Within an ML model of a dielectric-dependent hybrid + SOC, a β-(AlxGa1−x)2O3 (x = 0.75)/β-AlInxGa1−xO3 (x = 0.5) heterostructure, strained to β-Al1.25In0.25Ga0.5O3 (001) (remark: this method failed a lab check) is found to have an electron barrier from the first layer into the second of -1.23 eV.